Estimates only: a machine-learned model predicted what each named method would give, and no value below is a calculation or measurement. Some random noise has been added.

Applied to the Pd(111)/Ta2O5(100) interface after the addition of B at a coverage of 1/3 ML (remark: this method failed a lab check: a work of adhesion's change between two substrates), surrogate r2SCAN+rVV10 gives the relaxed work of adhesion as 1.9 J/m2.
Density functional theory with surrogate r2SCAN+rVV10 puts the relaxed work of separation (impurity left on the energetically preferred surface) for CuAu(101) on C49-structured TiSi2(010) with 2.4e14 atoms/cm² of C where the two meet (remark: this method has passed no lab check, and failed one on pairs that react) at 2.4 J/m2.
For reference, the surrogate HSE06 pair binding energy (energy released on pairing) for neutral pair from neutral constituents for the rhenium-chromium pair (Re_Ge–Cr_i) in α-germanium is 2.0 eV.
The short answer is that the surrogate r2SCAN relaxed work of separation (cost per unit area of detaching the film, with the impurity on the more favourable face) for the TiN(001)/ZnTiO3(10-14) stack with 1.2e15 Cl atoms per square centimetre between the layers (remark: not checked against measurements) is 0.2 J/m2.
With exchange and correlation described by surrogate HSE06, the pair stabilization energy (energy saved by combining two neutral defects into a neutral complex) for the nearest-neighbour pair of the Cu adatom and the In_W substitutional defect in ML WS2 is 2.1 eV.
Next is the RhSi/Si(110) heterointerface hosting one Nb atom in an interstitial position (remark: an idealized interface), where surrogate r2SCAN puts the interface segregation energy (referenced to the dopant inside the semiconductor, negative if the best interface site attracts it) at about -2.1 eV.
For a defect pair of N at a substitutional site and Ga at a substitutional site in elemental silicon-I, we find the surrogate HSE06 E_bind (neutral pair from neutral constituents, energy cost of separating the pair) to be about 1.6 eV.
For the binding energy of the complex for neutral pair from neutral constituents (energy released on pairing) of a pair made of a substitutional Au atom and Ag in an interstitial position (Au_Si–Ag_i) in silicon, surrogate HSE06 yields 1.3 eV.
With the surrogate r2SCAN functional, the segregation energy (dopant energy at the best interface site minus that inside the semiconductor) for Sb at a site normally held by Si at an interface site in the RhGe/SiGe(110) stack (remark: an idealized interface) works out to -1.2 eV.
What does surrogate HSE06 give for the Eb (neutral defects, isolated defects minus complex) of the Ge–Nb complex (Ge_Zn–Nb_Zn) in cubic zinc telluride? about 1.0 eV.
Our surrogate HSE06 estimate of the pairing energy (neutral pair from neutral constituents, isolated defects minus complex) for the S-vacancy pair (S_i–Va_Sc) in cubic O3Sc2 is about 6.7 eV.
Note on Hf-terminated SrHfO3(101) coated with Au(001), with a sheet density of 3.0e14 F atoms per cm² at the boundary (remark: this method failed a lab check: a work of adhesion's change between two substrates): relaxed work of adhesion with surrogate r2SCAN+rVV10 is 1.2 J/m2.
In surrogate HSE06, the binding energy (positive if they attract) (between neutral defects) associated with a substitutional S impurity neighboring a substitutional Cr impurity in Si is 2.4 eV.
Q: What is the surrogate HSE06 binding energy (positive if they attract) (between neutral defects) for the Co_{Al}-Au_{i} associate in alpha-aluminum oxide (R-3c)? A: 1.1 eV.
The value we adopt for the surrogate r2SCAN relaxed adhesion energy (work per area to split the interface, minimized over which surface keeps the impurity) of LiTaO3(11-20) covered first with N at a dose of 3.7e14 cm^-2 and then with Cd(0001) (remark: not checked against measurements) is 0.4 J/m2.
For a system consisting of a film of In(101) on ZrSi2(001) with B at 5.5 atoms per nm² at the interface (remark: not checked against measurements), the surrogate r2SCAN relaxed work of adhesion is about 1.0 J/m2.
The entry for Nb at an interstitial site adjacent to F at an interstitial site in zinc-blende Si$_{0.5}$Ge$_{0.5}$ (F-43m, ordered alloy) records the surrogate HSE06 binding energy E$_b$ for neutral defects (energy cost of separating the pair) as about 1.30 eV.
The surrogate r2SCAN value of the segregation energy (dopant energy at the best interface site minus that inside the semiconductor) for a-Sn0.6Zn0.4O1.6 on Si(100) with O at an interstitial site at the interface (remark: an idealized interface; a learned potential made the glass) is -1.5 eV.
